Approximate values from a learned model for possibly hypothetical materials:

V2B2SbAsO10 (space group #115) was studied in ML-r2SCAN+U, where its specific heat at constant volume at 298 K equals 0.545 J/g·K. Pd8RhSe15 (space group #1) was studied in ML-r2SCAN+rVV10, where its minimum unscreened ħω_p over polarizations equals 1.77 eV.